formula  symmetry  case  theory  remark  result
K2HgO2(001) with a TiRu(111) overlayer  -  -  ML-r²SCAN+rVV10  this method failed a lab check  work per unit area to separate the interface into two free surfaces 2.67 J m-2
TiN2B6  P6/mmm  -  ML-DFT (r2SCAN)  -  predicted energy band gap 0.00 eV
MnFeCo12NiO  P4mm  -  ML-DFT (r2SCAN)  -  predicted energy band gap 0.00 eV
ZrNi3Al4  Cmce  neutral Zr vacancy, Zr-rich  ML-DFT (r2SCAN)  -  formation energy E_f 3.59 eV
Ga3Ir on amorphous HfSiO4 with 2 O/nm² between them  -  -  ML-DFT (r2SCAN)  a learned potential made the glass; this method failed a lab check  effective gate work function φm,eff 4.57 eV
Ta(110) on a Mo-terminated Mo3Si(110) substrate  -  -  ML-r²SCAN+rVV10  this method failed a lab check  reversible work per unit area to separate the interface into two free surfaces 4.94 J m-2
NiHgCrGeO6  Pna21  -  ML-r²SCAN+rVV10  -  B0 150 GPa
In2AsP(001)–VB interface  -  -  ML-DFT (r2SCAN)  -  γ_int 1.75 J m-2
β-Al0.5In0.5GaO3/β-Al0.75In0.25GaO3 on β-Al0.75Ga1.25O3(−201)  -  -  an ML model of a dielectric-dependent hybrid+SOC  this method failed a lab check  VBO (β-Al0.5In0.5GaO3 − β-Al0.75In0.25GaO3) 0.38 eV
a-Ge22As6S57Te15  -  -  ML-r²SCAN with HSE06's shift  a learned potential made the glass; this method failed a lab check  predicted Tauc gap 1.65 eV
K4IrO6  R-3c  (01-12) face  ML-r²SCAN+U  -  E_vac − E_VBM 3.38 eV
BP(001)–PtIn2 interface  -  -  ML-r²SCAN with HSE06 band edges  this method failed a lab check  φBn 1.30 eV